Surrogate-model predictions

face-centered cubic Pt (100)/monoclinic Nb6C5 (11-1) interface by ML-estimated r²SCAN+rVV10 -> work of separation 4.7 J/m2